Surrogate-model predictions

| formula | symmetry | system | theory | result |
|---|---|---|---|---|
| hexagonal GaN | - | C substitutional on Ga adjacent to a Te substitutional on N | ML-estimated HSE06 | pairing energy (EF at the VBM, isolated defects minus complex) 0.72 eV |
| diamond-cubic Ge | Fd-3m | B on Ge's site next to interstitial K | ML-predicted HSE06 | pairing energy (B_{Ge}^- + K_{i}^+ ⇌ (B_{Ge}-K_{i})^0, isolated defects minus complex) 0.29 eV |
| HfZrO4 | Pc | O-on-Zr antisite defect adjacent to a missing Hf atom, an ordered alloy | ML-predicted HSE06 | pairing energy (Fermi level at the host's own trapped hole's level, isolated defects minus complex) 0.33 eV |
| theta-Al2O3 | - | Ge substitutional on Al adjacent to Cu at an interstitial site | ML-estimated HSE06 | pairing energy (EF at the CBM, isolated defects minus complex) 0.55 eV |
| cubic In2O3 | - | S substitutional on O adjacent to a Sr substitutional on In | surrogate HSE06 | pairing energy (S_{O}^2+ + Sr_{In}^- ⇌ (S_{O}-Sr_{In})^+, isolated defects minus complex) 1.1 eV |
| Cu2O | Pn-3m | Cl substitutional on O adjacent to a Hf substitutional on Cu | ML-estimated HSE06 | pairing energy (EF at the VBM, isolated defects minus complex) -0.58 eV |
| alpha-quartz SiO2 | P3221 | Te on O's site next to interstitial F | ML-predicted HSE06 | pairing energy (Te_{O}^+ + F_{i}^+ ⇌ (Te_{O}-F_{i})^2+, isolated defects minus complex) 3.22 eV |
| monoclinic HfO2 | P21/c | Lu on Hf's site next to Si on O's site | estimated HSE06 | pairing energy (Fermi level at the host's own trapped hole's level, isolated defects minus complex) 1.18 eV |